Estimates for ideal, clean interfaces

film of Ti5Te4 (100) on ZrS (001) by ML-r2SCAN+rVV10 => work of separation 0.38 J/m²
film of Pd (100) on body-centered cubic W (111) by ML-r2SCAN+rVV10 => work of separation 4.89 J/m²
film of LaCd (111) on SrZn2P2 (0001) by ML-r2SCAN+rVV10 (remark: this method failed a lab check: work of separation) => work of separation 1.7 J/m²
film of Ag (110) on Mo3Ga (100) by ML-r2SCAN+rVV10 => work of separation 2.87 J/m²